# Values estimated by a neural network for materials that may not exist (not calculations)

| crystal | space group | system | method | remark | result |
|---|---|---|---|---|---|
| palladium disulfide (PdS₂) | C2/c, no. 15 | - | ML-r²SCAN | - | direction-averaged phonon thermal conductivity of the isotopically pure crystal at 300 K from the Boltzmann transport equation with r2SCAN 22 W/(m K) |
| Ca₁₂GaZn₆ | Im-3, no. 204 | - | ML-r²SCAN | - | ωp 2.3 eV |
| CaAl2 on Ge(110) | - | - | ML-r2SCAN with HSE06 band edges | this method failed a lab check | electron barrier height 0.5 eV |
| Er2MoO5 | P4/m | (211) surface | ML-r²SCAN | - | surface energy per unit area 1.2 J m-2 |
| Al₂Li₆Mg | R-3m, no. 166 | - | ML-r²SCAN | - | ωp 5.0 eV |
| monoclinic Pb₂O₃(100) on top of tetragonal CuGaSe₂(101), fit 2 | - | - | ML-r2SCAN+rVV10 | this method failed a lab check | interfacial work of separation 0.8 J m-2 |
| Ba₅Ga₆O₁₄ | Cmc2₁, no. 36 | - | ML-r2SCAN+rVV10 and HSE06 | - | high-frequency relative permittivity 3.2 |
| C₇H₃BaO₄Pb | Cc, no. 9 | - | ML-r2SCAN+rVV10 | - | predicted VBM–CBM gap 3.3 eV |
| In₀.₅₆₂₅Al₀.₄₃₇₅As/InP interface on a (001) GaAs substrate | - | - | ML-HSE06 with spin–orbit coupling | this method failed a lab check | band offset CBM(InP) − CBM(In₀.₅₆₂₅Al₀.₄₃₇₅As) -0.2 eV |
| La₂MgY₆ | Pnnm, no. 58 | - | ML-r²SCAN | - | K0 34 GPa |
| Cu₂SSiTe₂(1 0 0) surface | Imm2, no. 44 | - | ML-r²SCAN | - | electron work function 5.1 eV |
| In₉La₁₁Ni₄(1 1 0) surface | Cmmm, no. 65 | - | ML-r²SCAN | - | electron work function 2.9 eV |